Surrogate-model predictions for real and hypothetical materials (not first-principles results):

Crystal, Functional, Remark, Result
orthorhombic MgTi2O5 (001)/hexagonal Sm (0001) junction, ML-r2SCAN+rVV10, this method failed a lab check, work of separation 2.65 J/m²
Al0.3125Ga0.6875Sb/Al0.8125Ga0.1875Sb on InP(001), ML-HSE06 with spin–orbit coupling, this method failed a lab check, hole barrier from the first layer into the second 0.24 eV